Surrogate-model predictions for materials that may not exist:

strontium metaniobate (P2/m) by ML-DFT (r2SCAN) -> ⟨ħω_LO⟩ 75.7 meV